Estimates, from a fitted model

Columns: ML-estimated formation enthalpy [eV per atom]; ML-estimated melting temperature [K]; ML-estimated thermal conductivity k [W/m·K]
NaReS4: -0.59 823 2.20
Cu5F3: -0.98 1070 9.0
Sr3Li8: 0.00 515 35.7
NaGaS2: -1.18 1167 3.50
Ca0.1215Mg0.2835Sr0.336Ba0.259F2: -4.10 1308 1.50
Zn2O6: -0.66 818 3.14
K4Cd3Pd2Cl18: -1.35 620 0.83
YCo: -0.17 1379 13.9